## ScInGe3 (space group Cmcm)
ML-r2SCAN results
energy width ΔE of the hyperbolic window: 0.000 eV